We used a machine-learned model to estimate what the named method would give for every value below; these are not calculations or measurements. Some random noise has been added.

Our ML-r2SCAN estimate of the segregation energy (negative when the best interface site is more stable than a site inside the semiconductor) for Ge occupying one Si site at the Tl/Si(001) interface (remark: an idealized interface) is -0.18 eV.
Estimated relaxed separation work (lower of the values for leaving the impurity on the film or on the substrate) for the TiN(001)-on-Fe2P-type Pd2Si(11-21) interface carrying 0.29 ML of F (remark: this method has passed no lab check, and failed one on pairs that react) (ML-r2SCAN+rVV10): 0.94 J/m².
The ML-r2SCAN prediction for the work of separation (relaxed, with the impurity staying on whichever surface gives the lower energy) of Al3Sc(111) deposited over 6.3e14 F atoms per square centimetre on Ta2C(01-11) (anti-CdI2 structure) (remark: not checked against measurements) is 0.9 J/m2.
ML-r2SCAN+rVV10 puts the relaxed work of separation for rutile-type IrO2(110) coated with Ni(111), with C at 1/2 monolayer coverage at the boundary (remark: this method has passed no lab check, and failed one on pairs that react) at 3.0 J/m2.
ML-r2SCAN | Cu(111) deposited over 1/2 ML of Mn on B-ended CuAl2-type Mo2B(001) (remark: not checked against measurements) | work of separation after relaxation | 3.6 J/m2
Here the work of separation after relaxation for the Pt(111)/pseudobrookite-type Ta3N5(110) boundary decorated with 13.3 B atoms per square nanometre (remark: not checked against measurements) is given by ML-r2SCAN as 1.8 J/m².
Applied to one Mg atom in place of a host Si atom at an interface site in the GdSi (FeB type)/Si(110) stack (remark: an idealized interface), ML-r2SCAN gives the segregation energy (final minus initial energy as the dopant leaves the semiconductor interior for the best interface site) as about -2.7 eV.
The ML-r2SCAN segregation energy for a single C interstitial at the plane of contact between SrGe and Si(110) (remark: an idealized interface) is about -2.16 eV.
Within ML-r2SCAN, the segregation energy (energy change on moving the dopant from inside the semiconductor to its most stable interface site) for Al on a host lattice site at the buried interface of amorphous SiO1.22N0.52-covered Si(001) (remark: an idealized interface; a learned potential made the glass) comes to -1.2 eV.
